# Surrogate-model predictions for real and hypothetical materials (not simulated directly)

| Formula | Symmetry | Method | Predicted volumetric deformation potential of the energy gap [eV] |
|---|---|---|---|
| Cu5Hf3Y5Te2S15 | R-3m, no. 166 | ML-r2SCAN meta-GGA | 2.1 |
| cadmium metaniobate | C2/m, no. 12 | ML-r2SCAN meta-GGA | 0.7 |
| Ti3PdO8 (titanium palladium oxide) | R-3m, no. 166 | ML-r²SCAN+U+rVV10 | -0.6 |